ML-r2SCAN with HSE06's shift gives silicon calcium aluminum oxide glass (Si0.68Ca0.26Al0.06O1.71) (remark: a learned potential made the glass; this method failed a lab check) a predicted Tauc gap of 6.69 eV.
ML-r2SCAN+rVV10 gives tetragonal HPSr2 [P4/nmm, No. 129] (at 300 K) an isotopically pure lattice thermal conductivity of 5.0 W/(m K).
ML-HSE06+D3 gives triclinic C14H16S4 [P-1, No. 2] a predicted band gap of 2.94 eV.
ML-r2SCAN with HSE06's shift predicts that Nb-W-O glass (cation ratio Nb:W = 84:16) (remark: a learned potential made the glass; this method failed a lab check) has a predicted Tauc gap of 4.04 eV.
ML-r2SCAN+U gives tetragonal Gd2Ni2O5 [I4_1/a, No. 88] (at 300 K) an isotopically pure lattice thermal conductivity of 6.1 W/(m K).
ML-r2SCAN+rVV10 with HSE06 band edges gives a cubic YZn (100) contact to monoclinic CaGa4O7 (110), lattice match 2 (remark: this method failed a lab check) an electron barrier of 0.05 eV.
ML-DFT (r2SCAN) gives a (11-26) slab of rhombohedral strontium aluminum niobate (Sr2AlNbO6) [R-3m, No. 166] a surface energy of 1.31 J/m².
ML-DFT (r2SCAN) predicts that non-crystalline Zr-Si-Ni (15 at.% Si and 3 at.% Ni, balance Zr) (remark: a learned potential made the glass; the modulus is about 15% above a fully relaxed glass's) has a Young's modulus of 88 GPa.